Estimates from a network trained on simulations for real and hypothetical materials:

When MnCu2Ge2 (space group Pma2, no. 28) is calculated with ML-r2SCAN, the D(EF) is 0.339 per eV per atom.

When Ba3Ni2O7 (space group I4/mmm) is calculated with ML-r2SCAN, the D(EF) is 0.568 per eV per atom.